At the ML-r2SCAN level, tetragonal AgBiF4 in I4/mcm shows an electron effective mass along c of 0.86 mₑ.
At the ML-r2SCAN+rVV10 with HSE06 band edges level, Ca_Mg in tetragonal CaCdMg2Se4 in I-42m (growth conditions giving the lowest defect formation energy) (remark: further charges may be stable) shows a formation energy E_f of the defect with charge +2 for a Fermi level at the top of the valence band of 0.88 eV.
At the ML-r2SCAN level, cubic CsFe5S8 in F-43m shows a ratio of absorption cross-section to particle volume for a small sphere suspended in water at wavelengths of 700 to 1350 nm of 5.52 μm²/μm³.
According to ML-r2SCAN+rVV10, non-crystalline Al49H51 (at.%, 2.102 g/cc) (remark: a learned potential made the glass; the potential biases the coordination) has a mean coordination of 5.1.